Surrogate-model predictions:

amorphous SiO$_2$/HfO$_2$ interface modified by an oxide layer of 50 at.% Ce and 50 at.% Sc on a cation basis; ML-DFT (r2SCAN) (remark: a learned potential made the glass; this method failed a lab check; the HfO2 is largely crystalline); threshold shift: -0.382 V
amorphous SiO$_2$/HfO$_2$ stack with a layer of phosphorus oxide; ML-DFT (r2SCAN) (remark: a learned potential made the glass; this method failed a lab check; the HfO2 is largely crystalline); threshold shift: -0.478 V
amorphous SiO$_2$/HfO$_2$ interface modified by an oxide layer of 50 at.% Ca and 50 at.% Te on a cation basis; ML-DFT (r2SCAN) (remark: a learned potential made the glass; this method failed a lab check; the HfO2 is largely crystalline); threshold shift: -0.746 V
amorphous SiO$_2$/HfO$_2$ interface modified by an oxide layer of 75 at.% La and 25 at.% Cs on a cation basis; ML-DFT (r2SCAN) (remark: a learned potential made the glass; this method failed a lab check; the HfO2 is largely crystalline); threshold shift: -0.960 V
amorphous SiO2/HfO2 with an oxide layer of 75% La and 25% Pb; ML-DFT (r2SCAN) (remark: a learned potential made the glass; this method failed a lab check; the HfO2 is largely crystalline); threshold shift: -0.739 V
amorphous SiO$_2$/HfO$_2$ interface modified by an oxide layer of 75 at.% Pb and 25 at.% Gd on a cation basis; ML-DFT (r2SCAN) (remark: a learned potential made the glass; this method failed a lab check; the HfO2 is largely crystalline); threshold shift: -0.796 V
amorphous SiO$_2$/HfO$_2$ interface modified by an oxide layer of 75 at.% V and 25 at.% In on a cation basis; ML-DFT (r2SCAN) (remark: a learned potential made the glass; this method failed a lab check; the HfO2 is largely crystalline); threshold shift: -0.179 V
amorphous SiO$_2$/HfO$_2$ interface modified by an oxide layer of 75 at.% Gd and 25 at.% Pb on a cation basis; ML-DFT (r2SCAN) (remark: a learned potential made the glass; this method failed a lab check; the HfO2 is largely crystalline); threshold shift: -0.594 V
amorphous SiO$_2$/HfO$_2$ interface modified by an oxide layer of 50 at.% Bi and 50 at.% Ba on a cation basis; ML-DFT (r2SCAN) (remark: a learned potential made the glass; this method failed a lab check; the HfO2 is largely crystalline); threshold shift: -1.163 V
amorphous SiO$_2$/HfO$_2$ interface with 3.6×10¹⁴ radium atoms per cm² added as an oxide layer; ML-DFT (r2SCAN) (remark: a learned potential made the glass; this method failed a lab check; the HfO2 is largely crystalline); threshold shift: -1.120 V
amorphous SiO2/HfO2 with an oxide layer of 75% Rb and 25% Lu; ML-DFT (r2SCAN) (remark: a learned potential made the glass; this method failed a lab check; the HfO2 is largely crystalline); threshold shift: -1.687 V
amorphous SiO$_2$/HfO$_2$ stack with a layer of gallium oxide; ML-DFT (r2SCAN) (remark: a learned potential made the glass; this method failed a lab check; the HfO2 is largely crystalline); threshold shift: 0.134 V
amorphous SiO$_2$/HfO$_2$ interface modified by an oxide layer of 75 at.% Sn and 25 at.% Ge on a cation basis; ML-DFT (r2SCAN) (remark: a learned potential made the glass; this method failed a lab check; the HfO2 is largely crystalline); threshold shift: -0.036 V
amorphous SiO2/HfO2 with an oxide layer of 50% Rb and 50% Y; ML-DFT (r2SCAN) (remark: a learned potential made the glass; this method failed a lab check; the HfO2 is largely crystalline); threshold shift: -1.264 V
amorphous SiO2/HfO2 with an oxide layer of 50% Mg and 50% Y; ML-DFT (r2SCAN) (remark: a learned potential made the glass; this method failed a lab check; the HfO2 is largely crystalline); threshold shift: -0.371 V
amorphous SiO$_2$/HfO$_2$ interface modified by an oxide layer of 75 at.% W and 25 at.% Yb on a cation basis; ML-DFT (r2SCAN) (remark: a learned potential made the glass; this method failed a lab check; the HfO2 is largely crystalline); threshold shift: -0.144 V
amorphous SiO$_2$/HfO$_2$ interface modified by an oxide layer of 75 at.% U and 25 at.% Li on a cation basis; ML-DFT (r2SCAN) (remark: a learned potential made the glass; this method failed a lab check; the HfO2 is largely crystalline); threshold shift: -0.427 V
amorphous SiO$_2$/HfO$_2$ interface modified by an oxide layer of 75 at.% P and 25 at.% Ca on a cation basis; ML-DFT (r2SCAN) (remark: a learned potential made the glass; this method failed a lab check; the HfO2 is largely crystalline); threshold shift: -0.546 V
amorphous SiO2/HfO2 with an oxide layer of Ac, at 3.6×10¹⁴ cations/cm²; ML-DFT (r2SCAN) (remark: a learned potential made the glass; this method failed a lab check; the HfO2 is largely crystalline); threshold shift: -0.599 V
amorphous SiO$_2$/HfO$_2$ interface modified by an oxide layer of 75 at.% V and 25 at.% Ag on a cation basis; ML-DFT (r2SCAN) (remark: a learned potential made the glass; this method failed a lab check; the HfO2 is largely crystalline); threshold shift: -0.425 V
amorphous SiO$_2$/HfO$_2$ interface modified by an oxide layer of 75 at.% La and 25 at.% Bi on a cation basis; ML-DFT (r2SCAN) (remark: a learned potential made the glass; this method failed a lab check; the HfO2 is largely crystalline); threshold shift: -0.710 V
amorphous SiO$_2$/HfO$_2$ interface modified by an oxide layer of 75 at.% Be and 25 at.% Rb on a cation basis; ML-DFT (r2SCAN) (remark: a learned potential made the glass; this method failed a lab check; the HfO2 is largely crystalline); threshold shift: -0.564 V
amorphous SiO$_2$/HfO$_2$ stack with an oxide layer whose cations are 50% phosphorus and 50% strontium at a combined areal density of 10.9×10¹⁴ cm⁻²; ML-DFT (r2SCAN) (remark: a learned potential made the glass; this method failed a lab check; the HfO2 is largely crystalline); threshold shift: -0.692 V
amorphous SiO$_2$/HfO$_2$ interface modified by an oxide layer of 75 at.% Mo and 25 at.% Rb on a cation basis; ML-DFT (r2SCAN) (remark: a learned potential made the glass; this method failed a lab check; the HfO2 is largely crystalline); threshold shift: -0.929 V